Predictions of a model fitted to DFT for real and hypothetical materials.

Ba8Ti3Nb4O24 in Pm, at 300 K | ML-r²SCAN | median velocity of the phonons responsible for heat conduction: 2.78 km/s